According to ML-r2SCAN with HSE06 band edges, hydrogen replacing oxygen (H(O)) in Dy2Ra3O6 in I4/mmm (remark: further charges may be stable; 4f levels left out) has a (+1/0) donor level above the valence band of 3.4 eV. At the ML-DD-r2SCANH with spin-orbit coupling level, Sn2Sr3O7 in Cmcm shows a predicted VBM–CBM gap of 5.4 eV. According to ML-DFT-r2SCAN, ScLi3P2 in Cmcm has a predicted VBM–CBM gap of 0.6 eV. According to ML-DFT-r2SCAN, Rb3K2ReO6 in C2/m has a me* of 1.3 m_e. According to ML-RPBE, a Bi3RhCa(001) slab in Amm2 has a CO adsorption energy (RPBE) of -0.6 eV. At the ML-r2SCAN+rVV10 level, a film of Ti3Al(20-21) on Ta5B6(010) (remark: this method failed a lab check) shows a work of separation of 5.3 J/m^2. According to ML-DFT-r2SCAN, a single lanthanum impurity atom in alpha-chromium has a solution enthalpy referenced to the pure solute element of 4.8 eV. At the ML-DFT-HSE06 level, the (100) surface of Sr2GaSbO6 in I4/m (from the bulk band edges) shows an ionization potential of 7.8 eV.